Machine-learning estimates for real and hypothetical materials

With ML-r²SCAN, we obtain for NaLaS2 (R-3m) a high-frequency dielectric constant ε_∞ (r2SCAN) of 4.7.

With ML-r²SCAN, we obtain for the (10-1) surface of Nd2ZrTiO7 (C2) a surface formation energy of 1.2 J m⁻².

With ML-GGA-PBEsol, we obtain for the Ni12Mn3V (110) surface (P4/mmm) a workfunction of 4.6 eV.

Calculations on amorphous Co95Ti5 oxide with ML-r2SCAN+rVV10 (remark: a learned potential made the glass) yield a formation energy E_f of -1.6 eV per atom.

With ML-r²SCAN, we obtain for the crystalline Ta3HfC4/a-Al2O3 interface (remark: a learned potential made the glass; this method failed a lab check) a WF_eff of 3.8 eV.

Calculations on AuWO4 (P-1) with ML-r2SCAN+rVV10 (remark: without LO-TO splitting) yield a top zone-centre optical mode of 918 1/cm.

With ML-r²SCAN, we obtain for GaRe4WC3 (Cmc2_1) an estimated bandgap energy of 0.0 eV.

Calculations on the (100) surface of Pt3Ga2Sb (Cmcm) with ML-r²SCAN yield an O adsorption energy (r2SCAN) of 1.3 eV.

Calculations on MoSi2N4 monolayer contacted by IrTe2 with ML-r2SCAN+rVV10 with HSE06 band edges (remark: this method failed a lab check) yield a Φ_Bn of 1.4 eV.

Calculations on Re3B on GaAs(110) with ML-r²SCAN yield an interface energy per unit area of 1.9 J m⁻².

With ML-r2SCAN with HSE06 band edges, we obtain for a Ho dopant on a Zn site in ordered Mg0.125Zn0.875O (P3m1) (in the growth that favours it most) (remark: further charges may be stable) a formation energy with the Fermi level at midgap of -0.2 eV.

Calculations on Ca4N3 (I-43d) with ML-r2SCAN+rVV10 yield a plasma energy ħω_p of 1.7 eV.

Calculations on a (12-32)-oriented surface of MnSe2 (manganese diselenide) (R-3m) with ML-r2SCAN+rVV10 yield a workfunction of 5.7 eV.

With ML-r2SCAN+rVV10, we obtain for tetragonal InPS4(100) with a cubic NdPt2(111) overlayer (remark: this method failed a lab check) a work of interfacial separation of 2.4 J m⁻².

With ML-r²SCAN, we obtain for ZnCd2S3 (Imm2) a hole mass of 0.8 m₀.

Calculations on the Pt5B3 (101) surface (I4/mcm) with an ML model of the study of adsorption in HSE06 (starting from r2SCAN's structures) yield a DFT-HSE06 adsorption energy of atomic sulfur of -1.2 eV.